Estimates for ideal, clean interfaces

{"formula": "orthorhombic FeAl3Si2(001)/cubic PbS(100) interface", "xc": "ML-predicted r²SCAN+rVV10", "remark": "this method failed a lab check: work of separation", "work of separation [J/m²]": 1.44}